Machine-learning estimates for known or invented materials (not simulated directly)

Crystal & Space group & System & Method & Remark & Result \\
\hline
rhombohedral SiBI$_7$ & #146 & (11$\bar{2}$0) slab, from the bulk band edges & ML-r2SCAN+rVV10 & - & valence band maximum below the vacuum level 6.4 eV \\
monoclinic C$_5$H$_4$ & #6 & N-on-C substitution (N$_{C}$) & an ML model of the study of a defect (r2SCAN, against HSE06's band edges) & further charges may be stable & defect formation energy at mid-gap under the most favorable growth conditions 1.9 eV \\
monoclinic Sn$_2$VF$_6$ & #12 & - & ML-DFT (r2SCAN) & - & predicted energy gap 1.1 eV \\
Ba2YO3Br & P4/nmm & (101) surface, from the bulk band edges & ML-hybrid DFT (HSE06) & - & valence band maximum below the vacuum level 5.1 eV \\
YSn$_3$–CdSe (000$\bar{1}$) interface & - & - & ML-DFT (r2SCAN) & - & interface energy -0.7 J/m^2 \\
triclinic Ca$_2$DyNbGa$_2$O$_9$ & #1 & O vacancy (V$_{O}$) & ML-DD-RSH-CAM & further charges may be stable; 4f levels left out & transition level ε(+1/0) measured from the VBM 4.7 eV \\
amorphous Dy0.6Ga0.4O1.5 on monolayer MoS2 & - & - & ML-r2SCAN with hybrid band edges & a learned potential made the glass; this method failed a lab check; 4f levels left out & conduction-band offset ΔE$_c$ (insulator relative to the semiconductor) 2.5 eV \\
Sc2GeS4 & Fd-3m & (111) surface & ML-r2SCAN+rVV10 & - & valence band maximum below the vacuum level 4.7 eV \\
Ni (111)/B-terminated TiB$_2$ (0001) & - & - & ML-r2SCAN+rVV10 & this method failed a lab check & separation work 5.1 J/m^2 \\
Sb (0001)/LaPO$_4$ (010) & - & - & ML-r2SCAN+rVV10 & this method failed a lab check & separation work 0.3 J/m^2 \\
monolayer ZrSe2 on W(110) & - & - & ML-r2SCAN+rVV10 with HSE06 band edges & this method failed a lab check & n-type barrier height 0.4 eV \\
monoclinic BiGa(BO$_3$)$_2$ & #4 & - & ML-DFT (r2SCAN) & - & low-frequency dielectric constant 11 \\
orthorhombic ZrRuZn$_2$ & #59 & - & ML-DFT (r2SCAN) & - & shear modulus μ 50 GPa \\
Pd (111)/MgTiO$_3$ (10$\bar{1}$4) & - & - & ML-r2SCAN+rVV10 with HSE06 band edges & - & n-type barrier height 1.7 eV \\
P63/mmc Ti2AlC(0001) on Pna21 LiB3O5(100) & - & - & ML-r2SCAN+rVV10 with HSE06 band edges & this method failed a lab check & n-type barrier height 2.8 eV \\
triclinic Mo$_5$Fe$_5$O$_{14}$ & #1 & (010) slab & ML-DFT (PBEsol) & - & surface formation energy 1.2 J/m^2 \\
monoclinic La$_4$MnAg$_4$Se$_2$S$_7$ & #8 & - & ML-hybrid DFT (HSE06) & - & predicted energy gap 2.3 eV \\
monoclinic Zr$_4$CPd$_3$ & #12 & - & ML-DFT (r2SCAN) & - & plasma energy ħω_p (r2SCAN) 2.8 eV \\
AlAs$_{0.0625}$P$_{0.9375}$/Si interface (substrate: Al$_{0.375}$Ga$_{0.625}$As(110)) & - & - & ML-HSE06 + spin-orbit coupling & this method failed a lab check & conduction band discontinuity ΔE$_c$ (positive if higher in the second layer) -0.1 eV \\
monoclinic SrMoSiO$_5$ & #15 & - & ML-r2SCAN+U and HSE06 & - & low-frequency dielectric constant 19 \\
N in Ta at 900 K & - & - & ML-DFT (r2SCAN) & - & grain boundary segregation free energy -1.2 eV \\
Nb (110)/β-gallia-type Ga$_2$O$_3$ (010) & - & - & ML-r2SCAN+rVV10 & this method failed a lab check & separation work 3.3 J/m^2 \\
hexagonal RuTa$_4$Ba$_3$ & #187 & (20$\bar{2}$3) slab & ML-DFT (r2SCAN) & - & surface formation energy 0.5 J/m^2 \\
YAg–c-BN (110) interface & - & - & ML-r2SCAN with HSE06 band edges & this method failed a lab check & n-type barrier height 2.8 eV \\
hexagonal Ag & #191 & dilute solid solution of tin & ML-DFT (r2SCAN) & - & solution energy relative to the elemental solute 0.1 eV \\
Ta (110)/ZrC (001) & - & - & ML-r2SCAN+rVV10 & this method failed a lab check & separation work 3.5 J/m^2 \\
monoclinic Sn$_2$Ge$_2$S$_5$ & #14 & - & ML-DFT (r2SCAN) & - & effective hole mass 0.8 m_0 \\
triclinic Sn$_7$ZnGa$_{16}$Sb$_{16}$Se$_{16}$ & #1 & - & ML-HSEsol & - & predicted energy gap 1.0 eV \\
Zn3WN4 & Pmn21 & Co on Zn's site & ML-r2SCAN with HSE06 band edges & further charges may be stable & transition level ε(0/-1) measured from the VBM 3.1 eV \\
monoclinic ZnTiO$_3$ & #12 & temperature: 300 & ML-DFT (r2SCAN) & - & isotope-pure κ$_{ph}$ at room temperature, averaged over directions (BTE, r2SCAN) 6 W/(m·K) \\
ZrPd$_3$–BAs (001) interface & - & - & ML-DFT (r2SCAN) & - & interface energy 1.1 J/m^2 \\
NaNbO3/BiAl0.25Sc0.75O3 on AgTaO3(001) & - & - & an ML model of a dielectric-dependent hybrid + spin-orbit coupling & this method failed a lab check & conduction band discontinuity ΔE$_c$ (positive if higher in the second layer) 0.9 eV \\